Surrogate-model predictions

Within estimated HSE06, F on S's site next to interstitial Cu in bulk 2H-WS2 (remark: shallow levels aren't counted) is found to have a transition level below conduction band (+2/+1) of 1.38 eV.
Within estimated HSE06, diffusing As interstitials in charge state -1 in In2O3 [Ia-3] (bixbyite) is found to have a migration barrier of 1.41 eV.
Within ML-estimated HSE06, a single N atom replacing Ga in the first coordination shell of C on the Ga sublattice in wurtzite GaN (remark: shallow levels aren't counted) is found to have a -1/-2 level, VBM-referenced of 3.19 eV.
A complex of As at an In site and Zn in place of one In atom in zinc-blende InP was studied in ML-predicted HSE06, where its Fermi-level-dependent binding energy at the valence band's top equals 0.59 eV.
Within estimated HSE06, the nearest-neighbour pair of one Ge atom in place of a host Ga atom and the Cu-on-Ga substitution in β-Ga2O3 is found to have an energy gain upon Cu_Ga(-2) + Ge_Ga(+1) → Cu_Ga–Ge_Ga(-1) of 0.92 eV.
Within ML-estimated HSE06, one Cd atom in place of a host Hf atom immediately neighbouring substitutional Li on the Hf site in Hf0.5Zr0.5O2 in hafnia's polar orthorhombic form, with Hf and Zr in alternate (001) planes is found to have a binding energy associated with Cd_Hf(-1) + Li_Hf(0) → Cd_Hf–Li_Hf(-1) of 1.14 eV.
Within ML-HSE06, Br on Si's site next to Sb on Si's site in diamond cubic Si is found to have a complex binding energy, Br_Si(0) + Sb_Si(+1) → Br_Si–Sb_Si(+1) of 0.6 eV.
Within ML-HSE06, Mg on Ge's site next to interstitial Co in rutile GeO2 [P42/mnm] is found to have a stabilization energy of the pair in Mg_Ge(-1) + Co_i(+2) → Mg_Ge–Co_i(+1) of 2.58 eV.
Within ML-predicted HSE06, the Be_Ge-Li_i pair in germanium is found to have a neutral binding energy of 1.4 eV.
Within surrogate HSE06, Sr migration by the interstitial mechanism in SiO2 [P3221] (α-quartz, charge +2) is found to have a long-range migration barrier of 0.38 eV.
Within ML-estimated HSE06, the W-on-La substitution immediately neighbouring the Al-on-La substitution in A-type La2O3 is found to have an association energy for Al_La(0) + W_La(+3) → Al_La–W_La(+3) of 0.57 eV.
Substitutional Zr on the Hf site with Si occupying one O site as its nearest neighbour in ferroelectric orthorhombic HfO2 was studied in surrogate HSE06, where its binding energy of the pair in charge state -1 equals 0.14 eV.
Within estimated r2SCAN, migration of interstitial P in MoS2 [P63/mmc] (bulk 2H, charge +5) is found to have a migration energy of 1.81 eV.
Within ML-HSE06, a fluorine interstitial paired with an extra, interstitial iron atom in SiGe, ordered as zinc blende (the real alloy is random) is found to have a binding energy for all-neutral constituents of 1.16 eV.
Within surrogate r2SCAN, the C interstitial in charge state +2 in rhombohedral YOF is found to have a kinetic barrier to long-range diffusion of 1.21 eV.
The -2 state of vacancy-mediated C_O (V_O partner) in BeO (wurtzite) was studied in ML-estimated r2SCAN, where its migration energy equals 5.17 eV.
Within ML-estimated r2SCAN, Li_i carrying total charge +1 in InGaAs2 (ordered zinc-blende) is found to have an activation energy for migration of 0.48 eV.
Within estimated r2SCAN, Ge_i, q = -2 in BN [F-43m] (zinc-blende) is found to have a migration barrier of 2.43 eV.
Within ML-predicted HSE06, the Mg-on-Zn substitution immediately neighbouring substitutional Ta on the Zn site in zinc-blende ZnS (remark: shallow levels aren't counted) is found to have an energy of the 0/-1 transition above the valence band top of 3.09 eV.
Within ML-estimated HSE06, Be in place of one Sr atom next to Mg substituting for Ti in antiferrodistortive SrTiO3 is found to have a complex binding energy with E_F at mid-gap of 0.12 eV.
Within ML-HSE06, one Se atom in place of a host Si atom with Al substituting for Si as its nearest neighbour in 4H-SiC [P63mc] is found to have a binding energy (positive if they attract) (Fermi level at mid-gap) of 0.95 eV.
Interstitial H next to interstitial Ni in wurtzite ZnO [P63mc] was studied in estimated HSE06, where its E_B (neutral) equals 0.25 eV.
Within estimated HSE06, Ag on Zr's site next to Li on Zr's site in monoclinic ZrO2 (remark: shallow levels aren't counted) is found to have a location of ε(-1/-2) above the valence band edge of 1.23 eV.
S occupying one As site paired with an interstitial Be atom at nearest-neighbour distance in c-BAs was studied in ML-predicted HSE06 (remark: shallow levels aren't counted), where its +1/-1 ionization level above the VBM equals 1.65 eV.
Within ML-predicted HSE06, the interstitial P atom with charge +3 in hafnon, HfSiO4 is found to have a migration barrier of 1.62 eV.
H(i)^-1 in ZnTe [F-43m] (zinc-blende) was studied in surrogate HSE06, where its energy barrier for diffusion (excluding formation) equals 0.87 eV.
Within estimated HSE06, one Be atom in place of a host C atom next to interstitial K in diamond (remark: shallow levels aren't counted) is found to have a thermodynamic charge transition level (0/-1) from the valence band of 1.62 eV.
Within ML-predicted HSE06, a nearest-neighbor pair of a Li atom at an interstitial site and a V_O vacancy in rutile TiO2 (remark: shallow levels aren't counted) is found to have a ε(+3/+1) measured down from the conduction band edge of 0.35 eV.
Within estimated HSE06, the 1NN complex of the S-on-As substitution with substitutional Ni on the Ga site in zinc-blende GaAs is found to have a binding energy with pair and constituents neutral of 1.71 eV.
The V_O-Mn_i complex in α-Al2O3 was studied in ML-estimated HSE06, where its E_B (neutral) equals 1.52 eV.
K in interstitial configuration carrying total charge +1 in Cu2O [Pn-3m] (cuprite) was studied in estimated r2SCAN, where its energy barrier for diffusion (excluding formation) equals 0.23 eV.
O on the F site next to a Zr atom occupying a Ca site in fluorite CaF2 was studied in ML-estimated HSE06, where its binding energy (positive if they attract) (O_F(-1) + Zr_Ca(+1) → O_F–Zr_Ca(0)) equals 1.12 eV.